rhombohedral La2AsN (space group R3c, No. 161) was studied in ML-r²SCAN+rVV10, where its electron mass (in the ab plane) equals 0.45 m_e.
Within ML-r²SCAN+rVV10, rhombohedral CsPaAs2 (space group R-3m, No. 166) is found to have an electron mass (in the ab plane) of 8.9 m_e.
Within ML-r²SCAN+rVV10, rhombohedral CuInP2Se6 (space group R-3, No. 148) is found to have an electron mass (in the ab plane) of 0.169 m_e.
Within ML-r²SCAN+U, rhombohedral ZrMo(PO4)3 (space group R3c, No. 161) is found to have an electron mass (in the ab plane) of 8.7 m_e.
Within ML-r²SCAN, hexagonal Zn3Sn2GeN6 (space group P63/m, No. 176) is found to have an electron mass (in the ab plane) of 0.128 m_e.
rhombohedral CaSn(CO3)2 (space group R-3, No. 148) was studied in ML-r²SCAN, where its electron mass (in the ab plane) equals 1.22 m_e.
La2SF4 (space group R-3m) was studied in ML-r²SCAN, where its electron mass (in the ab plane) equals 4.8 m_e.
Na2K5O2Br3 (space group I4/mmm) was studied in ML-r²SCAN+rVV10, where its electron mass (in the ab plane) equals 0.40 m_e.